1. non-crystalline S30Ga24Sb12Se34: ML-r2SCAN with HSE06's shift (remark: a learned potential made the glass; this method failed a lab check) estimated Tauc gap 1.72 eV
2. BaZnTi2N4 (P-1): ML-r2SCAN+D4 bulk modulus 116 GPa
3. non-crystalline Ge27S48As25: ML-r2SCAN+rVV10 (remark: a learned potential made the glass) Young's modulus 22.4 GPa
4. CaMg2P2 (P-3m1), interchange of one Ca atom and one Mg atom, charge: 0: ML-r2SCAN+rVV10 energy to exchange two nearby atoms 1.99 eV
5. In0.625Al0.375As0.3125P0.6875/Si0.6875Ge0.3125 on Ge(110): ML-HSE06 with spin–orbit coupling (remark: this method failed a lab check) hole barrier from the first layer into the second -0.42 eV
6. Pb5Sc6 (Ibam), scandium vacancy (Vac_Sc) diffusion, path: the easiest: ML-r2SCAN on a learned potential's paths migration barrier 1.05 eV
7. In18Mg3PdRh12Sr3 (P3m1): ML-r²SCAN energy of formation -0.51 eV/atom
8. cubic LuS(100)/tetragonal CoPt(001) interface: ML-r2SCAN+rVV10 (remark: this method failed a lab check) work of separation 3.20 J/m²
9. Sc3Ir8In (R3m): ML-r²SCAN plasma frequency 2.88 eV
10. InAs0.9375Sb0.0625/In0.625Al0.375As on GaP(001): ML-HSE06 with spin–orbit coupling (remark: this method failed a lab check) electron barrier from the first layer into the second 0.53 eV
11. LaPt5/N-terminated diamond(001): ML-r2SCAN with HSE06 band edges (remark: this method failed a lab check) electron barrier 3.43 eV
12. In0.5625Al0.4375As0.875Sb0.125/Hg0.25Cd0.625Mg0.125Se0.625Te0.375 heterojunction (substrate: GaSb(110)): ML-HSE06 with spin–orbit coupling (remark: this method failed a lab check) hole barrier from the first layer into the second 0.27 eV
13. AsNO(2 3 0) surface (Pmn21), from the bulk band edges: ML-r2SCAN+U ionization energy 7.19 eV
14. Cu(111) on Sr-ended SrZrO3(010) (orthorhombic perovskite structure): ML-r2SCAN+rVV10 with HSE06 band edges electron barrier 2.11 eV
15. Lu2Cu2Al (P4/mbm): an ML model of the bands' velocities (r2SCAN, with PBEsol's spin-orbit correction) plasma energy in r2SCAN 4.25 eV
16. amorphous Hf80Zr15Y5 oxynitride with 32% N: ML-r2SCAN+rVV10 (remark: a learned potential made the glass) Young's modulus 158 GPa